Surrogate-model predictions

## SiC (P63mc), Bi migration by the vacancy mechanism, 4H, on Si's site, paired with a vacancy of Si, charge +2
estimated r2SCAN results
migration barrier: 6.36 eV